La12Ni6Hg (space group Im-3) | ML-r2SCAN+rVV10 | cohesive energy: 4.5 eV/atom
ScZr2Al6 (space group Pmm2) | ML-r²SCAN | permittivity at 633 nm (ε1): 4
MgAl₂O₄(111) on top of CaP(10-10) | ML-r2SCAN+rVV10 | interface dipole: -1.9 eV
NbO₂I (space group Ama2) | ML-PBEsol, of the electrons alone, at long wavelengths | refractive index: 2.7
DyV₂S₄ (space group I4₁md) | ML-r2SCAN+U (remark: 4f moments left out) | largest atomic moment: 2.1 μB
Os(0001) on MgWO4(010) (wolframite structure) | ML-r2SCAN+rVV10 (remark: this method failed a lab check) | contact angle: 137 degrees
La₃ZnAlS₇ (space group P6₃), N_{S} defect, in the growth regime where the defect forms most readily | ML-r2SCAN with HSE06 band edges (remark: further charges may be stable) | formation energy with Fermi level at valence band top (charge +2): 2.7 eV
CdBiAs (space group P3m1) | ML-r2SCAN+rVV10 | bulk over shear modulus: 2.8